# Estimates from a network trained on simulations for materials that may not exist (not first-principles results)

1. Y–Al–Ti–O glass (22.3 at.% Y, 8.1 at.% Al, 8.1 at.% Ti and 61.6 at.% O): ML-r2SCAN with HSE06's shift (remark: a learned potential made the glass; this method failed a lab check) estimated Tauc gap 4.61 eV
2. amorphous Nb94Ge6 oxide: ML-r2SCAN with HSE06's shift (remark: a learned potential made the glass; this method failed a lab check) estimated Tauc gap 4.16 eV
3. Si–Hf–Zr–O–N glass (34.3 at.% Si, 3.5 at.% Hf, 1.2 at.% Zr, 26.8 at.% O and 34.1 at.% N): ML-r2SCAN with HSE06's shift (remark: a learned potential made the glass; this method failed a lab check) estimated Tauc gap 3.98 eV
4. amorphous Al74Si19Y7 oxide: ML-r2SCAN with HSE06's shift (remark: a learned potential made the glass; this method failed a lab check) estimated Tauc gap 6.01 eV
5. GeTeSe glass (atomic ratio Ge:Te:Se = 14:60:26): ML-r2SCAN with HSE06's shift (remark: a learned potential made the glass; this method failed a lab check) estimated Tauc gap 0.76 eV
6. Ta–Al–Hf–O–N glass (16.8 at.% Ta, 9.7 at.% Al, 7.1 at.% Hf, 57.8 at.% O and 8.6 at.% N): ML-r2SCAN with HSE06's shift (remark: a learned potential made the glass; this method failed a lab check) estimated Tauc gap 4.07 eV
7. HfSbSe glass (atomic ratio Hf:Sb:Se = 12:44:44): ML-r2SCAN with HSE06's shift (remark: a learned potential made the glass; this method failed a lab check) estimated Tauc gap 0.95 eV
8. amorphous Hf69Ta23Zr8 oxide: ML-r2SCAN with HSE06's shift (remark: a learned potential made the glass; this method failed a lab check) estimated Tauc gap 4.96 eV
9. GeAsSe glass (atomic ratio Ge:As:Se = 56:28:16): ML-r2SCAN with HSE06's shift (remark: a learned potential made the glass; this method failed a lab check) estimated Tauc gap 0.47 eV
10. Li–Ge–O glass (25.9 at.% Li, 20.4 at.% Ge and 53.7 at.% O): ML-r2SCAN with HSE06's shift (remark: a learned potential made the glass; this method failed a lab check) estimated Tauc gap 4.39 eV
11. amorphous Zr90Fe10 oxynitride with 20% N: ML-r2SCAN with HSE06's shift (remark: a learned potential made the glass; this method failed a lab check) estimated Tauc gap 3.52 eV
12. amorphous Nb54Fe46 oxide: ML-r2SCAN with HSE06's shift (remark: a learned potential made the glass; this method failed a lab check) estimated Tauc gap 4.00 eV
13. amorphous Al47Hf36Mg17 oxide: ML-r2SCAN with HSE06's shift (remark: a learned potential made the glass; this method failed a lab check) estimated Tauc gap 5.77 eV
14. amorphous Hf65Al35 oxynitride with 14% N: ML-r2SCAN with HSE06's shift (remark: a learned potential made the glass; this method failed a lab check) estimated Tauc gap 4.39 eV
15. NiTeSeS glass (atomic ratio Ni:Te:Se:S = 21:29:20:30): ML-r2SCAN with HSE06's shift (remark: a learned potential made the glass; this method failed a lab check) estimated Tauc gap 1.06 eV
16. SiTeSe glass (atomic ratio Si:Te:Se = 37:20:43): ML-r2SCAN with HSE06's shift (remark: a learned potential made the glass; this method failed a lab check) estimated Tauc gap 1.92 eV
17. amorphous Ge33As14Te34Se19: ML-r2SCAN with HSE06's shift (remark: a learned potential made the glass; this method failed a lab check) estimated Tauc gap 0.70 eV
18. Si–Ga–Mg–O–N glass (19.5 at.% Si, 12.9 at.% Ga, 12 at.% Mg, 26.1 at.% O and 29.5 at.% N): ML-r2SCAN with HSE06's shift (remark: a learned potential made the glass; this method failed a lab check) estimated Tauc gap 3.96 eV
19. Al–P–Ge–Ta–O glass (13.7 at.% Al, 7.4 at.% P, 6.7 at.% Ge, 5.7 at.% Ta and 66.6 at.% O): ML-r2SCAN with HSE06's shift (remark: a learned potential made the glass; this method failed a lab check) estimated Tauc gap 5.32 eV
20. GeSbTe glass (atomic ratio Ge:Sb:Te = 17:6:77): ML-r2SCAN with HSE06's shift (remark: a learned potential made the glass; this method failed a lab check) estimated Tauc gap 0.57 eV
21. Zr–Y–O glass (31.9 at.% Zr, 1.7 at.% Y and 66.4 at.% O): ML-r2SCAN with HSE06's shift (remark: a learned potential made the glass; this method failed a lab check) estimated Tauc gap 5.06 eV
22. Si–Al–O–N glass (25.7 at.% Si, 10.5 at.% Al, 57.5 at.% O and 6.4 at.% N): ML-r2SCAN with HSE06's shift (remark: a learned potential made the glass; this method failed a lab check) estimated Tauc gap 6.19 eV
23. amorphous Si72Na18Ti10 oxide: ML-r2SCAN with HSE06's shift (remark: a learned potential made the glass; this method failed a lab check) estimated Tauc gap 4.73 eV
24. amorphous In64Si20Ge16 oxide: ML-r2SCAN with HSE06's shift (remark: a learned potential made the glass; this method failed a lab check) estimated Tauc gap 2.89 eV